Estimated by a model fitted to DFT

At the estimated r²SCAN+rVV10 level, silver (111) covered by YZn (111) shows an ideal work of separation (W_sep) of 2.3 J/m².